# Output of a DFT surrogate

We ran ML-r2SCAN meta-GGA on Ta2Nb5Sn (space group C2/m, monoclinic) and found that its predicted band gap is 0.00 eV. We ran ML-r2SCAN+rVV10 on melt-quenched amorphous 51PbO·49TiO2 (remark: a learned potential made the glass) and found that its density is 6.57 g/cm³. We ran ML-r2SCAN with HSE06's shift on amorphous Al67Ti22La11 oxide (remark: a learned potential made the glass; this method failed a lab check) and found that its predicted Tauc gap is 4.50 eV. When the GaSe(0001) (P63/mmc)/orthorhombic FeSe2(101) interface is calculated with ML-r2SCAN+rVV10 with HSE06 band edges, the valence offset (film less substrate) is 0.00 eV. When NbTiIrS6 (space group P1) (temperature: 300) is calculated with ML-r2SCAN+rVV10, the mean lattice thermal conductivity with one isotope of each element at 300 K by the Boltzmann equation in r2SCAN is 12.6 W/(m K). When C10H8In2N2Zn (space group P21, monoclinic) is calculated with ML-r2SCAN+rVV10, the hole mass is 3.3 m_e. When melt-quenched amorphous Si0.64Ca0.36O1.255N0.257 is calculated with ML-r2SCAN meta-GGA (remark: a learned potential made the glass), the static dielectric constant is 8.4. When melt-quenched amorphous Ge40Te54Se6 is calculated with ML-r2SCAN+D3 (remark: a learned potential made the glass), the predicted gap without tail states is 0.95 eV. We ran ML-r2SCAN+rVV10 on the (10-1) surface of LaAuRuO4 (space group P2/c) and found that its work function is 4.70 eV. We ran ML-r2SCAN+rVV10 on the (10-14) surface of RaMgSe2 (space group R-3m, rhombohedral) and found that its surface energy is 0.35 J/m². We ran ML-HSE06 hybrid DFT on GdHf7HO15 (space group P1) and found that its electronic permittivity is 4.26. When the amorphous SiO2/HfO2 interface modified by an oxide layer of 75 at.% Sr and 25 at.% Be on a cation basis is calculated with ML-r2SCAN meta-GGA (remark: a learned potential made the glass; this method failed a lab check; the HfO2 is largely crystalline), the threshold shift is -0.956 V. When hafnium monocarbide (HfC) (space group Fm-3m, cubic) is calculated with ML-r2SCAN meta-GGA, the bulk modulus is 250 GPa. We ran ML-r2SCAN meta-GGA on BaH2HfP4O14 (space group P21/m, monoclinic) (at a temperature of 300 K) and found that its isotopically pure lattice thermal conductivity is 1.15 W/(m K). When Zn2Ga2O5 (space group P63/mmc, hexagonal) is calculated with ML-HSE06 hybrid DFT, the electronic permittivity is 3.65. When HfBeBC (space group P-3m1) is calculated with ML-r2SCAN meta-GGA, the plasma frequency is 3.77 eV.